Y$_2$WPt$_9$ (P4/mmm, No. 123) / ML-DFT (r2SCAN) / cell volume per atom: 16.7 Å3/atom